Machine-learning estimates for real and hypothetical materials (not simulated directly).

When melt-quenched amorphous Ge₂₂As₂₄Te₂₉Se₂₅ (at.%) is calculated with ML-r2SCAN+D3 (remark: a learned potential made the glass), the formation energy is 0.01 eV/atom. We ran ML-r2SCAN on melt-quenched amorphous (GeO₂)₀.₈₆₄(Sc₂O₃)₀.₀₈₅(Y₂O₃)₀.₀₅₁ (remark: a learned potential made the glass) and found that its formation energy is -2.40 eV/atom. We ran ML-r2SCAN+D3 on melt-quenched amorphous As₃₃Te₅₃Se₁₄ (at.%) (remark: a learned potential made the glass) and found that its formation energy is 0.10 eV/atom. We ran ML-r2SCAN+D3 on amorphous Si13As17Se70 (remark: a learned potential made the glass) and found that its formation energy is -0.15 eV/atom. We ran ML-r2SCAN on melt-quenched amorphous Te₀.₉Ta₀.₁O₁.₂₉₅N₀.₅₀₄ (remark: a learned potential made the glass) and found that its formation energy is -1.24 eV/atom. We ran ML-r2SCAN+D3 on amorphous Ge38Ga6Sb4Se52 (remark: a learned potential made the glass) and found that its formation energy is -0.19 eV/atom. When a-Si0.79Mg0.12Sr0.05Ta0.04O1.85 is calculated with ML-r2SCAN (remark: a learned potential made the glass), the formation energy is -2.93 eV/atom. When melt-quenched amorphous Ga₁₄Ge₅₆Se₃₀ (at.%) is calculated with ML-r2SCAN+D3 (remark: a learned potential made the glass), the formation energy is -0.17 eV/atom. We ran ML-r2SCAN on amorphous Ge82Ti11Ta7 oxynitride with 11% N (remark: a learned potential made the glass) and found that its formation energy is -2.08 eV/atom. When amorphous La37Si36Y22Sc5 oxynitride with 26% N is calculated with ML-r2SCAN (remark: a learned potential made the glass), the formation energy is -2.93 eV/atom. When amorphous As44Mg36Y20 oxide is calculated with ML-r2SCAN (remark: a learned potential made the glass), the formation energy is -2.67 eV/atom. We ran ML-r2SCAN on melt-quenched amorphous (Sc₂O₃)₀.₃(SiO₂)₀.₅₇₁(Y₂O₃)₀.₁₂₉ (remark: a learned potential made the glass) and found that its formation energy is -3.39 eV/atom.